# Surrogate-model predictions for real and hypothetical materials (not first-principles results)

[ML-r²SCAN shifted to the HSE06 gap] Ca2PdO4 (space group Cmm2): predicted onset above band gap = 0.395 eV
[ML-r²SCAN+U shifted to the HSE06 gap] V2TiLiF15 (space group R3c, #161): predicted onset above band gap = 0.048 eV
[ML-r²SCAN shifted to the HSE06 gap] RhCdNaS3 (space group C2/c, #15): predicted onset above band gap = 0.258 eV
[ML-r²SCAN+U+rVV10 shifted to the HSE06 gap] C6H20PbFeO16 (space group P-1, #2): predicted onset above band gap = 0.714 eV
[ML-r²SCAN shifted to the HSE06 gap] FeIn4SeS5 (space group P21, #4): predicted onset above band gap = 0.123 eV
[ML-r²SCAN+rVV10 shifted to the HSE06 gap] N2H8CrS4 (space group Pnma, #62): predicted onset above band gap = 0.130 eV
[ML-r²SCAN shifted to the HSE06 gap] Rb2P2F (space group C2/m, #12): predicted onset above band gap = 0.370 eV
[ML-r²SCAN+U shifted to the HSE06 gap] TaOsMg2K4O6F6 (space group I4/mmm, #139): predicted onset above band gap = 0.725 eV
[ML-r²SCAN+rVV10 shifted to the HSE06 gap] C6H12O4Cu (space group Pmm2): predicted onset above band gap = 0.139 eV
[ML-r²SCAN shifted to the HSE06 gap] ReLaLi2N4 (space group P-1, #2): predicted onset above band gap = 0.198 eV
[ML-r²SCAN+U shifted to the HSE06 gap] MnBaO2 (space group Cmcm, #63): predicted onset above band gap = 0.368 eV
[ML-r²SCAN+rVV10 shifted to the HSE06 gap] GeH24C24S4Cl2O5 (space group P-1): predicted onset above band gap = 0.052 eV
[ML-r²SCAN shifted to the HSE06 gap] CaPdF4 (space group Fddd): predicted onset above band gap = 0.174 eV
[ML-r²SCAN+rVV10 shifted to the HSE06 gap] C11H15V3O3S (space group P-1): predicted onset above band gap = 0.031 eV
[ML-r²SCAN+rVV10 shifted to the HSE06 gap] FrHf21H30C21BrO2 (space group P-1, #2): predicted onset above band gap = 0.286 eV
[ML-r²SCAN+rVV10 shifted to the HSE06 gap] C10H11BrO3 (space group Cc, #9): predicted onset above band gap = 0.045 eV